Surrogate-model predictions

## BeSe(100) with a β-Co(111) overlayer
estimated r2SCAN+rVV10 results
remark: this method failed a lab check: work of separation
work of separation per unit area: 1.41 J m⁻²

## orthorhombic perovskite-type LaScO₃(010)/CuZn(110) interface
estimated r2SCAN+rVV10 results
remark: this method failed a lab check: a work of adhesion's change between two substrates
interface separation energy: 1.37 J m⁻²

## Pt(100) with a TiRu(111) overlayer
estimated r2SCAN+rVV10 results
work of separation per unit area: 5.66 J m⁻²

## P42/mnm IrO2(101) on I-42d AgGaSe2(101)
estimated r2SCAN+rVV10 results
remark: this method failed a lab check: work of separation
work of separation per unit area: 1.43 J m⁻²

## K(110) on N-ended Ti3AlN(111) (antiperovskite structure)
estimated r2SCAN+rVV10 results
remark: this method has passed no lab check, and failed one on pairs that react
interface separation energy: 1.08 J m⁻²

## CaTe(100) with a Ti₃AlN(100) overlayer
estimated r2SCAN+rVV10 results
remark: this method failed a lab check: work of separation
work of separation per unit area: 0.8 J m⁻²

## MnP-type NiGe(011)/Al₃Sc(111) interface
estimated r2SCAN+rVV10 results
remark: this method has passed no lab check, and failed one on pairs that react
interface separation energy: 2.36 J m⁻²

## LaCuOS(101) with a BaO(100) overlayer
estimated r2SCAN+rVV10 results
work of separation per unit area: 1.02 J m⁻²

## KPrS₂(0001) with a hexagonal CdSe(0001)A overlayer
estimated r2SCAN+rVV10 results
work of separation per unit area: 0.34 J m⁻²

## Pm-3n W(100) on P213 PtAl(111)
estimated r2SCAN+rVV10 results
work of separation per unit area: 4.68 J m⁻²

## AlTi₄N₃(0001) with a NbGe₂(101̄0) overlayer
estimated r2SCAN+rVV10 results
work of separation per unit area: 3.93 J m⁻²

## P4/mbm Nb3B2(100) on Pnma LaLuO3(001)
estimated r2SCAN+rVV10 results
remark: this method failed a lab check: work of separation
work of separation per unit area: 2.11 J m⁻²

## PtTe₂(0001) with a TiB₂(0001) overlayer
estimated r2SCAN+rVV10 results
work of separation per unit area: 2.6 J m⁻²

## CaMoO₄(001) with a CaO(100) overlayer
estimated r2SCAN+rVV10 results
work of separation per unit area: 0.58 J m⁻²

## Al-terminated aluminium diboride-type AlB₂(0001)/Ir(111) interface
estimated r2SCAN+rVV10 results
remark: this method has passed no lab check, and failed one on pairs that react
interface separation energy: 5.09 J m⁻²

## CdGeAs₂(101) with an AlSb(110) overlayer
estimated r2SCAN+rVV10 results
work of separation per unit area: 0.78 J m⁻²